Q: What does ML-r2SCAN meta-GGA give for a (112)-oriented surface of Rh2 Si1 [Pnma]?
A: The surface energy is 2.1 J/m².

Q: What does ML-r2SCAN+rVV10 give for the (11-22) surface of KBeAs [P63/mmc]?
A: The surface energy is 0.7 J/m².